Machine-learning estimates, not calculations

{"compound": "cuprite dicopper oxide", "space_group": "Pn-3m", "system": "Ta_i diffusion, 3+ charge state", "method": "estimated HSE06 hybrid DFT", "migration barrier [eV]": 1.02}
{"compound": "rutile titania", "space_group": "P42/mnm", "system": "defect pair of O-site Se and O-site C", "method": "ML-HSE06 hybrid DFT", "binding energy of the complex (neutral pair from neutral constituents, energy cost of separating the pair) [eV]": 0.54}
{"compound": "α-aluminium oxide", "space_group": "R-3c", "system": "defect pair of Al-site Li and Al-site Li", "method": "ML-predicted HSE06 hybrid DFT", "remark": "shallow levels aren't counted", "(3-/4-) defect level above the top of the valence band [eV]": 3.07}
{"compound": "rutile stannic oxide", "space_group": "P42/mnm", "system": "diffusion of Sn-site Cd via Sn vacancies, 6- charge state", "method": "ML-estimated r2SCAN meta-GGA", "migration barrier [eV]": 2.04}
{"compound": "cubic boron arsenide", "system": "defect pair of an As vacancy and As-site F", "method": "ML-predicted HSE06 hybrid DFT", "remark": "shallow levels aren't counted", "(0/-) defect level below the bottom of the conduction band [eV]": 0.58}
{"compound": "h-BN", "space_group": "P63/mmc", "system": "vacancy of B next to interstitial Ni", "method": "ML-estimated HSE06 hybrid DFT", "remark": "shallow levels aren't counted", "(-/2-) defect level above the top of the valence band [eV]": 4.92}
{"compound": "monoclinic hafnium dioxide", "system": "defect pair of Cu at an interstitial site and Hf-site Fe", "method": "ML-predicted HSE06 hybrid DFT", "binding energy of the complex (E_F = E_v + E_g/2, energy cost of separating the pair) [eV]": 1.02}
{"compound": "GaSb", "space_group": "F-43m", "system": "Co migration by the interstitial mechanism, zinc-blende, charge +3", "method": "surrogate HSE06 hybrid DFT", "migration barrier [eV]": 0.86}
{"compound": "2H-molybdenum(IV) sulfide", "space_group": "P63/mmc", "system": "defect pair of Fe at an interstitial site and F at an interstitial site", "method": "surrogate HSE06 hybrid DFT", "binding energy of the complex (p-type limit, E_F = E_v, energy cost of separating the pair) [eV]": 0.94}
{"compound": "rutile germanium oxide", "space_group": "P42/mnm", "system": "defect pair of an O vacancy and Ge-site Sr", "method": "surrogate HSE06 hybrid DFT", "binding energy of the complex (Sr_Ge^2- + V_O^0 → (Sr_Ge–V_O)^2-, energy cost of separating the pair) [eV]": 1.19}
{"compound": "monoclinic HZO (HfZrO4)", "space_group": "Pc", "system": "defect pair of Hf-site Ta and Hf-site Na, ordered alloy phase", "method": "surrogate HSE06 hybrid DFT", "binding energy of the complex (neutral pair from neutral constituents, energy cost of separating the pair) [eV]": 3.99}
{"compound": "low quartz (silicon dioxide)", "system": "defect pair of Si-site Ge and Si-site Ca", "method": "surrogate HSE06 hybrid DFT", "binding energy of the complex (neutral pair from neutral constituents, energy cost of separating the pair) [eV]": 0.44}
{"compound": "monoclinic ZrO2", "space_group": "P21/c", "system": "Al on Zr's site next to Si on Zr's site", "method": "estimated HSE06 hybrid DFT", "remark": "shallow levels aren't counted", "(+/0) defect level below the bottom of the conduction band [eV]": 4.43}
{"compound": "orthorhombic disilicon dinitride oxide", "space_group": "Cmc21", "system": "He_i diffusion, 2- charge state", "method": "ML-r2SCAN meta-GGA", "migration barrier [eV]": 0.99}
{"compound": "4H-silicon carbide", "space_group": "P63mc", "system": "defect pair of C-site La and C-site Au", "method": "estimated HSE06 hybrid DFT", "remark": "shallow levels aren't counted", "(0/-) defect level above the top of the valence band [eV]": 1.8}
{"compound": "2H-WSe2", "space_group": "P63/mmc", "system": "Al on W's site next to interstitial H", "method": "ML-estimated HSE06 hybrid DFT", "remark": "shallow levels aren't counted", "(0/-) defect level above the top of the valence band [eV]": 0.16}